# ML estimates for possibly hypothetical materials (not simulated directly)

Q: What does ML-HSE give for Ho2Mn7Tl2Sb2S14 in P-1 (remark: 4f levels left out)?
A: The predicted VBM–CBM gap is 2.1 eV.

Q: What does ML-HSE give for KAgOs2F10 in P1?
A: The predicted VBM–CBM gap is 2.3 eV.

Q: What does ML-HSE give for NiSiTeO6 in P312, #149?
A: The predicted VBM–CBM gap is 4.6 eV.

Q: What does ML-HSE give for Ba3B14Se6S2 in Cm, #8?
A: The predicted VBM–CBM gap is 1.9 eV.

Task: estimate the ML-HSE result for Ca3As2 in P-3m1.
Answer: predicted VBM–CBM gap 1.7 eV

Q: What does ML-HSE give for CoHoPSe in P4/nmm, #129 (remark: 4f levels left out)?
A: The predicted VBM–CBM gap is 0.0 eV.

Task: estimate the ML-HSE result for Pd2SrSb in Pnma, #62.
Answer: predicted VBM–CBM gap 0.0 eV

Q: What does ML-HSE give for TcRb2I2Cl4 in I4/mmm, #139?
A: The predicted VBM–CBM gap is 2.5 eV.

Task: estimate the ML-HSE result for InLiRb2Br6 in Fm-3m, #225.
Answer: predicted VBM–CBM gap 2.9 eV

Q: What does ML-DD-r2SCANH with spin-orbit coupling give for TaBiCaSrO6 in P21, #4?
A: The predicted VBM–CBM gap is 4.6 eV.

Task: estimate the ML-G0W0 with spin-orbit coupling result for MgCaO2 in Fd-3m, #227.
Answer: predicted VBM–CBM gap 7.1 eV

Q: What does ML-HSE give for SrZrBeGe7N12 in P2/m?
A: The predicted VBM–CBM gap is 3.6 eV.

Task: estimate the ML-HSE result for Cs3AsTe3 in R3m, #160.
Answer: predicted VBM–CBM gap 1.7 eV

Task: estimate the ML-HSE result for BiAg2O3 in Pnna, #52.
Answer: predicted VBM–CBM gap 1.2 eV

Task: estimate the ML-HSE result for SrZn3C4O12 in R3, #146.
Answer: predicted VBM–CBM gap 6.0 eV

Q: What does ML-HSE give for AlCs2F5 in Pmn21, #31?
A: The predicted VBM–CBM gap is 8.5 eV.